* cubic LaPb3(111)/tetragonal TiAl3(001) interface: ML-r²SCAN+rVV10 contact potential difference -0.55 eV
* C2/m TiO(201) on P42/mnm TaO2(100): ML-r²SCAN+rVV10 contact potential difference -1.63 eV
* tetragonal Ba2Nb5O9(001)/cubic Ni3Ge(100) interface: ML-r²SCAN+rVV10 contact potential difference -2.20 eV
* hexagonal Mo2GaC(10-10)/fluorite-type PrH2(111) interface: ML-r²SCAN+rVV10 contact potential difference 1.49 eV